{"compound": "Sn2SiS4", "space_group": "P21/c", "system": "(101) surface", "method": "ML-r²SCAN+rVV10", "IP [eV]": 5.64}
{"compound": "Rh (111)/polar orthorhombic hafnia-structured ZrO2 (210)", "method": "ML-r²SCAN+rVV10 with HSE06 band edges", "barrier height Φ_Bn [eV]": 2.53}